Properties predicted by machine learning for possibly hypothetical materials.

We ran ML-HSE06 + SOC on the Mg0.1875Zn0.8125O–Al0.4375Ga0.5625N heterointerface, (10−10) orientation, at the in-plane lattice constant of In0.125Al0.875N (remark: this method failed a lab check) and found that its Ec(Al0.4375Ga0.5625N) - Ec(Mg0.1875Zn0.8125O) is 0.63 eV.
When the GaAs0.0625Sb0.9375–Al0.5Ga0.5As0.25Sb0.75 heterointerface, (110) orientation, at the in-plane lattice constant of InP is calculated with ML-HSE06 + SOC (remark: this method failed a lab check), the Ec(Al0.5Ga0.5As0.25Sb0.75) - Ec(GaAs0.0625Sb0.9375) is 0.14 eV.
When the In0.1875Al0.8125As0.8125P0.1875–In0.125Al0.8125Ga0.0625As heterointerface, (001) orientation, at the in-plane lattice constant of In0.125Al0.875As is calculated with ML-HSE06 + SOC (remark: this method failed a lab check), the Ec(In0.125Al0.8125Ga0.0625As) - Ec(In0.1875Al0.8125As0.8125P0.1875) is 0.06 eV.
When the In0.25Al0.625Ga0.125Sb–In0.625Al0.125Ga0.25As0.0625P0.9375 heterointerface, (001) orientation, at the in-plane lattice constant of InAs is calculated with ML-HSE06 + SOC (remark: this method failed a lab check), the Ec(In0.625Al0.125Ga0.25As0.0625P0.9375) - Ec(In0.25Al0.625Ga0.125Sb) is -0.80 eV.